# Machine-learning estimates for real and hypothetical materials (not calculations)

Within ML-r2SCAN shifted to the HSE06 gap+SOC, SmLu3Al2O9 in P2_1/c (remark: 4f levels left out) is found to have a predicted absorption onset relative to the band gap of 0.281 eV.